Estimates from a network trained on simulations for possibly hypothetical materials (not calculations):

With ML-HSE06, we obtain for AlAsBe2Te2 in Imm2, orthorhombic an estimated electronic band gap of 2.3 eV.

Calculations on CsMn2ZnI3Cl4 in P-1 with ML-HSE06 yield an estimated electronic band gap of 4.1 eV.

With ML-HSE06, we obtain for Bi2Ca7H16O18 in C2/m, monoclinic an estimated electronic band gap of 4.5 eV.

Calculations on Ag3S2Se2Sn in C2, monoclinic with ML-HSE06 yield an estimated electronic band gap of 0.0 eV.